# A fitted model's guesses for possibly hypothetical materials

At the ML-r2SCAN+rVV10 level, C2H8CoMoN2O4 (space group P21/c) shows a mean electron mass of 18.9 electron masses.

According to ML-r2SCAN meta-GGA, La17CrSn6O36 (space group P1) has a mean electron mass of 10.1 electron masses.

At the ML-r2SCAN+rVV10 level, Si11H6ClBr4O3Re (space group P-1) shows a mean electron mass of 2.8 electron masses.

According to ML-r2SCAN meta-GGA, GaTiO3 (space group P-31m) has a mean electron mass of 1.95 electron masses.

According to ML-r2SCAN meta-GGA, YGa3Ag2S7 (space group I-4) has a mean electron mass of 0.31 electron masses.

At the ML-r2SCAN meta-GGA level, ZnTiMoO6 (space group P-421m) shows a mean electron mass of 1.74 electron masses.

According to ML-r2SCAN+rVV10, NaErSn2Cl8 (space group P2/m) has a mean electron mass of 0.98 electron masses.

According to ML-r2SCAN+rVV10, Cs2ZrTe3 (space group P21/c) has a mean electron mass of 0.90 electron masses.

At the ML-r2SCAN meta-GGA level, CuGeAsS (space group I212121) shows a mean electron mass of 0.124 electron masses.

According to ML-r2SCAN meta-GGA, NaLa2IrO6 (space group P21/c) has a mean electron mass of 10.6 electron masses.

At the ML-r2SCAN+rVV10 level, Cs3KRb2Ta2Te8 (space group P-1) shows a mean electron mass of 2.05 electron masses.

According to ML-r2SCAN meta-GGA, Rb2CaCeO4 (space group P2/m) has a mean electron mass of 28 electron masses.